Calculated results with some random noise added

Compound	Space group	Case	Theory	Result
α-aluminum oxide	R$\bar{3}$c	Zr substituting for Al complexed with Ca substituting for Al (Zr$_\text{Al}$–Ca$_\text{Al}$)	approximate HSE06	binding energy (positive if they attract) (Ca_Al(+1) + Zr_Al(+1) → Ca_Al–Zr_Al(+2)) 0.13 eV
bixbyite indium(III) oxide	-	W substituting for In complexed with Al substituting for In (W$_\text{In}$–Al$_\text{In}$)	approximate HSE06	binding energy (positive if they attract) (Al_In(0) + W_In(+3) → Al_In–W_In(+3)) 0.66 eV
diamond cubic Si	Fd-3m	B on Si's site next to interstitial Li	approximate HSE06	binding energy (positive if they attract) (between neutral defects) 1.73 eV
hexagonal gallium(III) nitride	-	S substituting for N complexed with O substituting for N (S$_\text{N}$–O$_\text{N}$)	approximate HSE06	binding energy (positive if they attract) (O_N(+1) + S_N(+1) + 2 e⁻ → O_N–S_N(0)) -0.19 eV